Rough figures, taken from calculations and perturbed at random

{"compound": "monoclinic HfO2", "system": "complex of the Mg_Hf substitutional defect and the Sr_Hf substitutional defect at nearest-neighbour separation", "method": "approximate HSE06", "remark": "the host may rearrange around Mg_Hf–Sr_Hf(+1); a lower state of Mg_Hf–Sr_Hf(+1) may be missing; the host may rearrange around Mg_Hf(+2); the host may rearrange around Sr_Hf(+2)", "complex binding energy with E_F at the host's own trapped hole's level [eV]": 0.86}